Surrogate-model predictions

## cubic TiIr3(111) covered by monoclinic TaTe2(20-1)
surrogate r2SCAN+rVV10 results
interfacial work of separation: 1.71 J m-2

## CuZn(110)/rutile-structured GeO2(101) interface
surrogate r2SCAN+rVV10 results
remark: this method failed a lab check: a work of adhesion's change between two substrates
interfacial work of separation: 1.53 J m-2

## P-3m1 PtSe2(0001) on Fm-3m ScS(100)
surrogate r2SCAN+rVV10 results
interfacial work of separation: 0.85 J m-2

## tetragonal CaHCl(001) covered by tetragonal Cu2ZnSnSe4(001)
surrogate r2SCAN+rVV10 results
interfacial work of separation: 0.23 J m-2

## Pm-3n Mo3Si(110) on F-43m BN(110)
surrogate r2SCAN+rVV10 results
remark: this method failed a lab check: work of separation
interfacial work of separation: 2.44 J m-2

## Pm-3m ZrRu(111) on Pm-3m LaCd(100)
surrogate r2SCAN+rVV10 results
interfacial work of separation: 3.65 J m-2

## Pna21 BeSiN2(010) on P63/mmc InSe(0001)
surrogate r2SCAN+rVV10 results
interfacial work of separation: 0.38 J m-2

## ε-Ni3N(0001) covered by 3C-Ag(110)
surrogate r2SCAN+rVV10 results
interfacial work of separation: 2.7 J m-2